Approximate values: calculated results with some random noise added.

The approximate HSE06 binding energy (positive if they attract) (between neutral defects) for the B_C-Ge_C associate in cubic diamond (C) is about 0.8 eV.
The entry for the Y_Al-Hᵢ associate in 2H-AlN records the approximate HSE06 binding energy (positive if they attract) (between neutral defects) as about -0.14 eV.
Evaluating the binding energy (positive if they attract) (between neutral defects) for S on C's site next to interstitial F in 4H-SiC (P63mc) with approximate HSE06 gives about 3.9 eV.
Entry for the N_O-V_O associate in cuprite Cu₂O: approximate HSE06 binding energy (positive if they attract) (between neutral defects) = about 0.20 eV.
Our approximate HSE06 estimate of the binding energy (positive if they attract) (between neutral defects) for N on S's site next to Ti on Mo's site in 2H-MoS2 (P63/mmc) is about -0.27 eV.
Result for F on O's site next to F on O's site in wurtzite BeO (P63mc), approximate HSE06 level, binding energy (positive if they attract) (between neutral defects): about 2.33 eV.
For the Cl_O-Hᵢ associate in sapphire (Al₂O₃), the approximate HSE06 binding energy (positive if they attract) (between neutral defects) is 3.79 eV.
For reference, the approximate HSE06 binding energy (positive if they attract) (between neutral defects) for the Zr_Al-V_Al associate in wurtzite AlN (P6₃mc) (remark: v_Al can rearrange into a lower defect) is about 4.37 eV.
Going by approximate HSE06, the binding energy (positive if they attract) (between neutral defects) for In on Ga's site next to Se on As's site in zinc-blende GaAs (F-43m) should be about 0.44 eV.
The approximate HSE06 functional places the binding energy (positive if they attract) (between neutral defects) for the Mg_C-Si_C associate in diamond (C) at 2.41 eV.
Note that the approximate HSE06 binding energy (positive if they attract) (between neutral defects) for the Al_Ge-In_Ge associate in diamond-cubic Ge (Fd3̄m) is about 0.3 eV.
